| Formula | Functional | Remark | n-type SBH [eV] |
|---|---|---|---|
| V$_2$C/GaAs(110) | ML-r²SCAN with HSE06 band edges | this method failed a lab check | 0.47 |
| LaPd$_5$/Cd$_2$SeTe(110) | ML-r²SCAN with HSE06 band edges | this method failed a lab check | -0.22 |
| Hf$_2$Cu/6H-SiC(0001) | ML-r²SCAN with HSE06 band edges | this method failed a lab check | 0.92 |
| TaIr/AlGaN$_2$(10$\bar{1}$0) | ML-r²SCAN with HSE06 band edges | this method failed a lab check | 1.73 |
| Au$_3$Cu/β-Ga$_2$O$_3$(001) | ML-r²SCAN with HSE06 band edges | this method failed a lab check | 1.44 |
| ScCu$_2$Ga/CdS(10$\bar{1}$0) | ML-r²SCAN with HSE06 band edges | this method failed a lab check | -0.07 |
| ScAg on AlN(0001) | ML-r²SCAN with HSE06 band edges | this method failed a lab check | 2.94 |
| HfH$_2$/InGaP$_2$(110) | ML-r²SCAN with HSE06 band edges | this method failed a lab check | 0.71 |
| VP/ZnO(000$\bar{1}$) | ML-r²SCAN with HSE06 band edges | this method failed a lab check | -0.15 |
| MoB/Ga$_2$AsP(110) | ML-r²SCAN with HSE06 band edges | this method failed a lab check | 0.92 |
| YNi/BAs(001) | ML-r²SCAN with HSE06 band edges | this method failed a lab check | 1.10 |
| VPd$_2$/4H-SiC(000$\bar{1}$) | ML-r²SCAN with HSE06 band edges | this method failed a lab check | 1.17 |
| ZrIr2 on AlGaN2(000-1) | ML-r²SCAN with HSE06 band edges | this method failed a lab check | 1.66 |
| Zr2Rh on ZnO(10-10) | ML-r²SCAN with HSE06 band edges | this method failed a lab check | -0.25 |
| YSe/CdZnTe$_2$(001) | ML-r²SCAN with HSE06 band edges | this method failed a lab check | 0.57 |
| RuB2 on ZnO(10-10) | ML-r²SCAN with HSE06 band edges | this method failed a lab check | -0.21 |
| LaSi$_2$/AlSb(001) | ML-r²SCAN with HSE06 band edges | this method failed a lab check | 0.73 |
| Ni$_5$Ga$_3$/AlSb(001) | ML-r²SCAN with HSE06 band edges | this method failed a lab check | 0.97 |
| Zr3Cu4Si2 on diamond(110) | ML-r²SCAN with HSE06 band edges | this method failed a lab check | 4.28 |
| TiAl$_2$/c-BN(001) | ML-r²SCAN with HSE06 band edges | this method failed a lab check | 2.85 |
| Cr$_3$Si/Ge(001) | ML-r²SCAN with HSE06 band edges | this method failed a lab check | 0.57 |
| Ti5Ge3 on β-Ga2O3(010) | ML-r²SCAN with HSE06 band edges | this method failed a lab check | 0.17 |
| YPt$_3$/GaAs(110) | ML-r²SCAN with HSE06 band edges | this method failed a lab check | 0.68 |
| ScIn$_3$/CdZnTe$_2$(001) | ML-r²SCAN with HSE06 band edges | this method failed a lab check | 0.32 |